Surrogate-model predictions

With ML-estimated HSE06, we obtain for one W atom in place of a host Hf atom immediately neighbouring W on the Hf sublattice in monoclinic HfO2 (remark: shallow levels aren't counted) a -2/-3 thermodynamic level (from VBM) of 5.51 eV.